# Output of a DFT surrogate for materials that may not exist (not simulated directly)

Calculations on orthorhombic Al₁₂MnSc in Amm2 with ML-DFT-r2SCAN (remark: without LO-TO splitting) yield a highest Γ-point phonon frequency of 411 1/cm.
Calculations on Pd2PbI2Br4 in P1 with ML-r²SCAN+rVV10 (remark: without LO-TO splitting) yield a highest Γ-point phonon frequency of 231 1/cm.
Calculations on rhombohedral MoNaSe₂ in R3̄m with ML-r²SCAN+U (remark: without LO-TO splitting) yield a highest Γ-point phonon frequency of 256 1/cm.
Calculations on rhombohedral Bi₂Cs₃Cu₃O₆ in R3̄m with ML-DFT-r2SCAN (remark: without LO-TO splitting) yield a highest Γ-point phonon frequency of 713 1/cm.
Calculations on monoclinic Ac₂CaNa₂S₆Zn in C2/c with ML-DFT-r2SCAN (remark: without LO-TO splitting) yield a highest Γ-point phonon frequency of 314 1/cm.
With ML-DFT-r2SCAN, we obtain for NaCa2Ga2N2F in P4/nmm (remark: without LO-TO splitting) a highest Γ-point phonon frequency of 636 1/cm.
With ML-DFT-r2SCAN, we obtain for trigonal Mg₈O₉V in P3̄m1 (remark: without LO-TO splitting) a highest Γ-point phonon frequency of 633 1/cm.
Calculations on monoclinic B₅Cl₅Ge₃N₁₀Si₂ in P2₁ with ML-r²SCAN+rVV10 (remark: without LO-TO splitting) yield a highest Γ-point phonon frequency of 1694 1/cm.